# A fitted model's guesses for real and hypothetical materials

[ML-r²SCAN+rVV10] InN(11-20) [P63mc] covered by Rb2TeCl6(110) [Fm-3m] (remark: this method failed a lab check): separation work = 0.49 J/m²
[ML-r²SCAN+rVV10] VB(111) [Cmcm] covered by Nb3Sn(100) [Pm-3n] (remark: this method failed a lab check): separation work = 4.35 J/m²
[ML-r²SCAN+rVV10] ZnTe(110) [F-43m] covered by GeAsSe(001) [Pnna], lattice match 2 (remark: this method failed a lab check): separation work = 0.19 J/m²
[ML-r²SCAN+rVV10] LaCuO2(01-12) [R-3m] covered by LiCl(100) [Fm-3m] (remark: this method failed a lab check): separation work = 0.59 J/m²
[ML-r²SCAN+rVV10] I4/mcm Ta2Si(211) on F-43m AlSb(100) (remark: this method failed a lab check): separation work = 2.36 J/m²
[ML-r²SCAN+rVV10] ZrTe(10-10) [P-6m2] covered by MgBe2N2(10-11) [P-3m1] (remark: this method failed a lab check): separation work = 0.40 J/m²
[ML-r²SCAN+rVV10] Bi4Te3(01-15) [R-3m] covered by TiN(100) [Fm-3m] (remark: this method failed a lab check): separation work = 0.78 J/m²
[ML-r²SCAN+rVV10] F-43m AlSb(110) on I-42d CuAlS2(101) (remark: this method failed a lab check): separation work = 0.71 J/m²
[ML-r²SCAN+rVV10] Fm-3m Cu(110) on I41/amd YSi2(001) (remark: this method failed a lab check): separation work = 2.91 J/m²
[ML-r²SCAN+rVV10] CaO(100) [Fm-3m] covered by SrZn2As2(10-11) [P-3m1] (remark: this method failed a lab check): separation work = 0.67 J/m²
[ML-r²SCAN+rVV10] P63/mmc V2AlC(0001) on P-1 Te3SeO8(001) (remark: this method failed a lab check): separation work = 4.26 J/m²
[ML-r²SCAN+rVV10] Sr3SiO5(101) [P4/ncc] covered by TiB2(10-12) [P6/mmm] (remark: this method failed a lab check): separation work = 2.11 J/m²
[ML-r²SCAN+rVV10] CoSn2(101) [I4/mcm] covered by TmAu(100) [Pm-3m] (remark: this method failed a lab check): separation work = 2.64 J/m²
[ML-r²SCAN+rVV10] Ag2ZnSiO4(010) [Pc] covered by ScAlN2(010) [Pmc21] [wurtzite (10-10)] (remark: this method failed a lab check): separation work = 2.27 J/m²
[ML-r²SCAN+rVV10] SrF2(111) [Fm-3m] covered by HoAs(100) [Fm-3m] (remark: this method failed a lab check): separation work = 0.77 J/m²
[ML-r²SCAN+rVV10] LuNiSb(100) [F-43m] covered by ThTe(110) [Pm-3m] (remark: this method failed a lab check): separation work = 1.86 J/m²
[ML-r²SCAN+rVV10] LiBr(100) [Fm-3m] covered by Pd7Se4(010) [P21212], lattice match 2 (remark: this method failed a lab check): separation work = 0.60 J/m²
[ML-r²SCAN+rVV10] Ga2O3(01-12) [R-3c] covered by TiSi2(010) [Fddd] (remark: this method failed a lab check): separation work = 1.94 J/m²
[ML-r²SCAN+rVV10] MoSe2(0001) [P63/mmc] covered by Na2Te(110) [Fm-3m] (remark: this method failed a lab check): separation work = 0.25 J/m²
[ML-r²SCAN+rVV10] I4/mmm Pt2Si(101) on P-3m1 CaMg2As2(0001) (remark: this method failed a lab check): separation work = 1.59 J/m²
[ML-r²SCAN+rVV10] Pnma LaLuO3(001) on Fd-3m ZnGa2O4(100), fit 2 (remark: this method failed a lab check): separation work = 2.77 J/m²
[ML-r²SCAN+rVV10] CuAl2(101) [I4/mcm] covered by Ge2As2Te5(0001) [P-3m1] (remark: this method failed a lab check): separation work = 0.78 J/m²
[ML-r²SCAN+rVV10] CuInSe2(110) [I-42d] covered by BP(111)B [F-43m] (remark: this method failed a lab check): separation work = 1.22 J/m²
[ML-r²SCAN+rVV10] I4/mmm Bi2O2Se(103) on Pm-3m Fe4N(100) (remark: this method failed a lab check): separation work = 2.36 J/m²
[ML-r²SCAN+rVV10] BAs(110) [F-43m] covered by Mo2B(001) [I4/mcm] (remark: this method failed a lab check): separation work = 3.51 J/m²
[ML-r²SCAN+rVV10] Ag(100) [Fm-3m] covered by LaTe(100) [Fm-3m] (remark: this method failed a lab check): separation work = 1.34 J/m²
[ML-r²SCAN+rVV10] W(100) [Im-3m] covered by ScAs(100) [Fm-3m] (remark: this method failed a lab check): separation work = 3.23 J/m²
[ML-r²SCAN+rVV10] CuAlO2(10-10) [P63/mmc] covered by Zr3GeO8(101) [I-42m] (remark: this method failed a lab check): separation work = 1.23 J/m²
[ML-r²SCAN+rVV10] Pm-3m FeRh(100) on R3m InSe(0001) (remark: this method failed a lab check): separation work = 1.46 J/m²
[ML-r²SCAN+rVV10] BaTiO3(100) [P4mm] covered by YPtSb(110) [F-43m], lattice match 4 (remark: this method failed a lab check): separation work = 1.45 J/m²
[ML-r²SCAN+rVV10] BaMg2P2(0001) [P-3m1] covered by SrPd2(110) [Fd-3m] (remark: this method failed a lab check): separation work = 1.76 J/m²
[ML-r²SCAN+rVV10] WC(10-10) [P-6m2] covered by GdAlO3(100) [Pnma] (remark: this method failed a lab check): separation work = 1.53 J/m²